Machine-learning estimates, not calculations

Pt3Ge (211) (I4/mcm) on HfRu (110) (Pm-3m) / estimated r2SCAN+rVV10 / separation work 4.53 J/m2
Pb (111)/Ca-ended CaSnO3 (010) (orthorhombic perovskite type) interface / estimated r2SCAN+rVV10 (remark: this method failed a lab check: a work of adhesion's change between two substrates) / ideal work of separation (W_sep) 0.53 J/m2
TaSe3 (001) (P21/m) on Pd (111) (Fm-3m) / estimated r2SCAN+rVV10 / separation work 1.82 J/m2
P4/mbm YB4(100) on P-3m1 Pr2O2S(0001) / estimated r2SCAN+rVV10 (remark: this method failed a lab check: work of separation) / separation work 1.77 J/m2
YAg (110) (Pm-3m) on ZnSe (110) (F-43m) / estimated r2SCAN+rVV10 (remark: this method failed a lab check: work of separation) / separation work 1.67 J/m2
Ta5N6 (0001) (P63/mcm) on MgAu (111) (Pm-3m) / estimated r2SCAN+rVV10 / separation work 2.08 J/m2
Cs2P3 (001) (Fmmm) on BAs (110) (F-43m) / estimated r2SCAN+rVV10 / separation work 0.3 J/m2
YMg (100) (Pm-3m) on Cs2S3 (010) (Cmc21) / estimated r2SCAN+rVV10 (remark: this method failed a lab check: work of separation) / separation work 2.69 J/m2
Pm (0001) (P63/mmc) on K2SO4 (100) (Pnma) / estimated r2SCAN+rVV10 (remark: this method failed a lab check: work of separation) / separation work 0.6 J/m2
Pb(111) on LiYF4(101) (scheelite structure) / estimated r2SCAN+rVV10 (remark: this method failed a lab check: a work of adhesion's change between two substrates) / ideal work of separation (W_sep) 0.29 J/m2
Mn5Ge3 (10-10) (P63/mcm) on SrAg5 (0001) (P6/mmm) / estimated r2SCAN+rVV10 / separation work 1.9 J/m2
Pt3Ge (101) (I4/mcm) on HfIr3 (111) (Pm-3m) / estimated r2SCAN+rVV10 / separation work 4.71 J/m2
Al3Sc (111)/O-ended PtCoO2 (0001) (delafossite type) interface / estimated r2SCAN+rVV10 (remark: this method has passed no lab check, and failed one on pairs that react) / ideal work of separation (W_sep) 4.34 J/m2
TiS2 (0001) (P-3m1) on SnSe2 (0001) (P-3m1) / estimated r2SCAN+rVV10 / separation work 0.28 J/m2
TiSi2 (021) (Cmcm) on Pt2Si (101) (I4/mmm) / estimated r2SCAN+rVV10 / separation work 2.68 J/m2
TiTe2 (0001) (P-3m1) on Pr (0001) (P63/mmc) / estimated r2SCAN+rVV10 / separation work 2.11 J/m2
Fm-3m Fe3Al(100) on P63/mmc Lu(10-10) / estimated r2SCAN+rVV10 / separation work 3.64 J/m2
P4/mmm PdHg(111) on Fm-3m Al(110) / estimated r2SCAN+rVV10 / separation work 3.25 J/m2
R-3m As(0001) on Pm-3m BaMoO3(110) / estimated r2SCAN+rVV10 / separation work 0.58 J/m2
RuIn3 (001) (P42/mnm) on GeAsSe (001) (Pnna) / estimated r2SCAN+rVV10 / separation work 0.56 J/m2
CaSe (100) (Fm-3m) on CaPtO3 (010) (Cmcm) / estimated r2SCAN+rVV10 / separation work 1.54 J/m2
Ti4O5 (101) (I4/m) on CaCd2As2 (0001) (P-3m1) / estimated r2SCAN+rVV10 (remark: this method failed a lab check: work of separation) / separation work 1.94 J/m2
FePt (101) (P4/mmm) on Th2N2Te (101) (I4/mmm) / estimated r2SCAN+rVV10 (remark: this method failed a lab check: work of separation) / separation work 1.06 J/m2
SrS2 (112) (I4/mcm) on Sr2TiO4 (001) (I4/mmm) / estimated r2SCAN+rVV10 / separation work 0.6 J/m2
Tl(0001) on In2O3(0001) (corundum structure) / estimated r2SCAN+rVV10 (remark: this method failed a lab check: a work of adhesion's change between two substrates) / ideal work of separation (W_sep) 1.08 J/m2
HfMo2 (110) (Fd-3m) on TiRu (111) (Pm-3m) / estimated r2SCAN+rVV10 / separation work 5.26 J/m2
Nb5B6 (010) (Cmmm) on ZrO2 (001) (P42/nmc) / estimated r2SCAN+rVV10 (remark: this method failed a lab check: work of separation) / separation work 2.59 J/m2
P4/mmm FePt(100) on Fm-3m Ir(111) / estimated r2SCAN+rVV10 / separation work 4.73 J/m2
ZrGeTe4 (010) (Cmc21) on LaGaO3 (001) (Pnma) / estimated r2SCAN+rVV10 / separation work 0.3 J/m2
TbMg (100) (Pm-3m) on V (111) (Im-3m) / estimated r2SCAN+rVV10 / separation work 3.2 J/m2
Pt (111) (Fm-3m) on CdSe (0001)B (P63mc) / estimated r2SCAN+rVV10 (remark: this method failed a lab check: work of separation) / separation work 2.06 J/m2
NbSe2 (0001) (P63/mmc) on ZrW2 (111) (Fd-3m) / estimated r2SCAN+rVV10 / separation work 2.74 J/m2